Surrogate-model predictions

surrogate r2SCAN+rVV10 gives cubic HoTl(110) grown on hexagonal WC(10$\bar{1}$0) a separation work of 3.2 J m-2.
surrogate r2SCAN+rVV10 predicts that rhombohedral Ni$_3$S$_2$(01$\bar{1}$2) grown on trigonal Si$_3$N$_4$(10$\bar{1}$0) (remark: this method failed a lab check: work of separation) has a separation work of 2.47 J m-2.
surrogate r2SCAN+rVV10 gives Fm-3m PbSe(110) on Fddd InOF(101) a separation work of 0.7 J m-2.
surrogate r2SCAN+rVV10 gives P6/mmm TaB2(10-11) on P21/m TaSe3(001) a separation work of 0.92 J m-2.
surrogate r2SCAN+rVV10 gives trigonal MgBr$_2$(0001) grown on scheelite-type CaWO$_4$(112) a separation work of 0.23 J m-2.
surrogate r2SCAN+rVV10 gives Im-3m Mo(110) on Pnnm InS(100) (remark: this method failed a lab check: work of separation) a separation work of 2.46 J m-2.
surrogate r2SCAN+rVV10 predicts that orthorhombic Hf$_3$AlN(001) grown on tetragonal Nb$_5$Ge$_3$(101) has a separation work of 3.96 J m-2.
surrogate r2SCAN+rVV10 predicts that P63/mmc Co(10-10) on Fm-3m TbN(100) (remark: this method failed a lab check: work of separation) has a separation work of 2.12 J m-2.
surrogate r2SCAN+rVV10 predicts that NaCl-type TbAs(100) grown on hexagonal Dy(10$\bar{1}$0) has a separation work of 1.74 J m-2.
surrogate r2SCAN+rVV10 predicts that the LaScO$_3$(010)/TiAl(101) interface (remark: this method failed a lab check: a work of adhesion's change between two substrates) has an ideal work of separation (W$_{sep}$) of 1.76 J m-2.
surrogate r2SCAN+rVV10 predicts that cubic KMgF$_3$(110) grown on rhombohedral BiAlO$_3$(11$\bar{2}$0) has a separation work of 2.14 J m-2.
surrogate r2SCAN+rVV10 predicts that hexagonal Zr(10$\bar{1}$0) grown on tetragonal TaRu(101) has a separation work of 4.14 J m-2.